Predictions of a model fitted to DFT for possibly hypothetical materials (not simulated directly)

Compound; Symmetry; System; Functional; Remark; Transition level above valence band (+1/0) [eV]
ordered Mg₀.₅Cd₀.₅Se; P3m1; substitutional dysprosium impurity at the cadmium site; ML-HSE06; "further charges may be stable; 4f levels left out"; 2.33
Pd₂La₂O₅; P4₂/m; substitutional chlorine impurity at the oxygen site; ML-DD-RSH-CAM; further charges may be stable; 2.37
NiSb2O6; P-1; interstitial H; ML-r2SCAN with HSE06 band edges; further charges may be stable; 2.88
calcium pyrophosphate; C2/m; substitutional chlorine impurity at the oxygen site; ML-r2SCAN with HSE06 band edges; further charges may be stable; 4.57
ZnV2O6; C2/m; Ni on Zn's site; ML-HSE06; further charges may be stable; 0.67
Ta₆Sr₃Si₄O₂₆; P6̄2m; substitutional germanium impurity at the oxygen site; ML-HSE06; further charges may be stable; 3.67
Ga₂InAs₃; Cc; substitutional tin impurity at the indium site; ML-r2SCAN+rVV10 with HSE06 band edges; further charges may be stable; 0.99
NbO(AsO4); P4/n; Se on As's site; ML-r2SCAN with HSE06 band edges; further charges may be stable; 3.75
Ba2SeS; R-3m; Li on Ba's site; ML-r2SCAN+rVV10 with HSE06 band edges; further charges may be stable; 0.35
Al₂Ru; Fddd; substitutional germanium impurity at the aluminum site; ML-r2SCAN with HSE06 band edges; further charges may be stable; 0.54
Cs2Te3; Cmc21; F on Te's site; ML-DD-RSH-CAM; further charges may be stable; 0.65
Sn2SeSCl4; I-42d; Sn vacancy; ML-HSE06; further charges may be stable; 0.87
Rh₃YO₆; P2₁2₁2₁; vacancy on the oxygen sublattice; ML-r2SCAN with HSE06 band edges; further charges may be stable; 0.76
Ba2TiGa4O10; C2; O vacancy; ML-HSE06; further charges may be stable; 3.34
KTa3O8; Cmcm; interstitial O; ML-HSE06; further charges may be stable; 1.46
BaGeSeS₂; P4̄2₁m; vacancy on the selenium sublattice; ML-HSE06; further charges may be stable; 0.64
Cu2ZnGeSe2S2; Pmn21; V on Cu's site; ML-HSE06; further charges may be stable; 1.33
RbAsSe₂; Pbca; vacancy on the selenium sublattice; ML-HSE06; further charges may be stable; 0.61
SnGa₄O₇; Pmn2₁; substitutional antimony impurity at the tin site; ML-r2SCAN with HSE06 band edges; further charges may be stable; 2.86
AlCdSiAs₃; P3₁; vacancy on the arsenic sublattice; ML-HSE06; further charges may be stable; 0.57
ordered Sc₀.₁₂₅Al₀.₈₇₅N; Cm; vacancy on the nitrogen sublattice; ML-r2SCAN with HSE06 band edges; further charges may be stable; 3.85
KCa₂Si₃O₉H; P1̄; vacancy on the hydrogen sublattice; ML-r2SCAN with HSE06 band edges; further charges may be stable; 0.59
bismuth antimonate; C2/c; vacancy on the bismuth sublattice; ML-HSE06; further charges may be stable; 1.34
Ag10Si4O13; P-1; Ba on Ag's site; ML-HSE06; further charges may be stable; 1.60